Surrogate-model predictions for real and hypothetical materials (not calculations)

We ran ML-r²SCAN+rVV10 on Ag3Al3Ba4S14Sr4 in P41 and found that its formation energy from the elements is -1.84 eV per atom.
We ran ML-r²SCAN on K3CoO3 in C2/m and found that its formation energy from the elements is -1.45 eV per atom.
When Li15Cu4Pd6Pt3Rh9 in R3m is calculated with ML-r²SCAN, the formation energy from the elements is -0.27 eV per atom.
We ran ML-PBEsol on Ba2ZrIrO6 in Fm-3m and found that its formation energy from the elements is -2.56 eV per atom.
We ran ML-r²SCAN+U on yttrium oxytungstate in P4 and found that its formation energy from the elements is -3.29 eV per atom.
When CoCrMgS4 in Imma is calculated with ML-r²SCAN, the formation energy from the elements is -1.00 eV per atom.
When CsMgP in P4/nmm is calculated with ML-r²SCAN+rVV10, the formation energy from the elements is -0.82 eV per atom.
We ran ML-r²SCAN on CrMnMoTi in F-43m and found that its formation energy from the elements is 0.05 eV per atom.